Estimated by a model fitted to DFT

With ML-r2SCAN+rVV10, we obtain for Pnnm CuSe2(010) on C2/m NbTe2(20-1) a work of separation W_sep of 0.33 J/m^2. With ML-r2SCAN+rVV10, we obtain for the BeTe(111)B/Li2S(111) interface a work of separation W_sep of 0.73 J/m^2. With ML-r2SCAN+rVV10, we obtain for the YAg(110)/HfMo2(111) interface a work of separation W_sep of 3.42 J/m^2. With ML-r2SCAN+rVV10, we obtain for the SrPd2(110)/RbNdO2(10-14) interface (remark: this method failed a lab check: work of separation) a work of separation W_sep of 1.04 J/m^2. Calculations on Pmmn CuTe(001) on Pbam Ru5Si3(110) with ML-r2SCAN+rVV10 yield a work of separation W_sep of 1.77 J/m^2. Calculations on the AlN(10-10)/KLaTe2(10-14) interface with ML-r2SCAN+rVV10 yield a work of separation W_sep of 1.38 J/m^2. Calculations on the ThRh3(100)/Mo3Te4(01-12) interface with ML-r2SCAN+rVV10 yield a work of separation W_sep of 2.52 J/m^2. Calculations on the OsSb2(101)/Ag2GeS3(100) interface with ML-r2SCAN+rVV10 yield a work of separation W_sep of 0.92 J/m^2. Calculations on Au(001) on SrF2(111) with ML-r2SCAN+rVV10 (remark: this method failed a lab check: a work of adhesion's change between two substrates) yield a work of separation W_sep of 0.48 J/m^2. With ML-r2SCAN+rVV10, we obtain for the TiAl(001)/PdSi(111) interface a work of separation W_sep of 4.16 J/m^2. With ML-r2SCAN+rVV10, we obtain for the ZrTe3(10-1)/IrGe4(0001) interface a work of separation W_sep of 1.07 J/m^2. Calculations on the Er(10-10)/Cd(10-11) interface with ML-r2SCAN+rVV10 yield a work of separation W_sep of 2.31 J/m^2. With ML-r2SCAN+rVV10, we obtain for the hexagonal NbN(10-12)/LaSeF(10-10) interface (remark: this method failed a lab check: work of separation) a work of separation W_sep of 1.59 J/m^2. With ML-r2SCAN+rVV10, we obtain for the Pt2Ge(11-21)/MgNb2O6(100) interface (remark: this method failed a lab check: work of separation) a work of separation W_sep of 1.15 J/m^2. With ML-r2SCAN+rVV10, we obtain for Sr(001) on rock salt-type TaN(110) (remark: this method has passed no lab check, and failed one on pairs that react) a work of separation W_sep of 2.48 J/m^2. Calculations on R-3m AgScO2(01-12) on P-3m1 MgBr2(0001) with ML-r2SCAN+rVV10 yield a work of separation W_sep of 0.33 J/m^2. With ML-r2SCAN+rVV10, we obtain for the HfH2(101)/Ba3SiO5(110) interface (remark: this method failed a lab check: work of separation) a work of separation W_sep of 1.41 J/m^2. With ML-r2SCAN+rVV10, we obtain for Ru(0001) on ZrN(110) (remark: this method has passed no lab check, and failed one on pairs that react) a work of separation W_sep of 3.89 J/m^2. Calculations on P6/mmm FeSn(20-21) on I-42m Ag2ZnSnS4(103) with ML-r2SCAN+rVV10 (remark: this method failed a lab check: work of separation) yield a work of separation W_sep of 1.55 J/m^2. With ML-r2SCAN+rVV10, we obtain for the Ni3P(100)/TbTe(100) interface a work of separation W_sep of 2.18 J/m^2. Calculations on Al3Sc(111) on LiF(001) with ML-r2SCAN+rVV10 (remark: this method failed a lab check: a work of adhesion's change between two substrates) yield a work of separation W_sep of 0.43 J/m^2. With ML-r2SCAN+rVV10, we obtain for P63/mcm Hf5Si3(10-11) on Cmcm YGe(010) a work of separation W_sep of 2.62 J/m^2. With ML-r2SCAN+rVV10, we obtain for Cmcm Pd3Te2(110) on Pm-3m TiRu(110) a work of separation W_sep of 3.47 J/m^2. Calculations on the ZnCN2(100)/InGaN2(100) [wurtzite (11-20)] interface with ML-r2SCAN+rVV10 yield a work of separation W_sep of 0.65 J/m^2. With ML-r2SCAN+rVV10, we obtain for NiAl(110) on BiOCl(001) (remark: this method failed a lab check: a work of adhesion's change between two substrates) a work of separation W_sep of 0.28 J/m^2. Calculations on Cmcm CaAg(001) on Pm-3m KZnF3(100) with ML-r2SCAN+rVV10 (remark: this method failed a lab check: work of separation) yield a work of separation W_sep of 1.4 J/m^2. Calculations on Pb(001) on Ti-terminated Ti2GaC(0001) with ML-r2SCAN+rVV10 (remark: this method has passed no lab check, and failed one on pairs that react) yield a work of separation W_sep of 2.59 J/m^2. Calculations on the MgAu(110)/AlN(10-10) interface with ML-r2SCAN+rVV10 (remark: this method failed a lab check: work of separation) yield a work of separation W_sep of 1.62 J/m^2. With ML-r2SCAN+rVV10, we obtain for the Sb2Te(0001)/ScGe(001) interface a work of separation W_sep of 0.84 J/m^2. With ML-r2SCAN+rVV10, we obtain for the Cu2CdSnS4(103)/La4Ti3O12(0001) interface a work of separation W_sep of 0.72 J/m^2. With ML-r2SCAN+rVV10, we obtain for Pd(001) on Y2Si2O7(110) (remark: this method failed a lab check: a work of adhesion's change between two substrates) a work of separation W_sep of 1.16 J/m^2. Calculations on the MoP(10-11)/TiO(001) interface with ML-r2SCAN+rVV10 yield a work of separation W_sep of 2.69 J/m^2.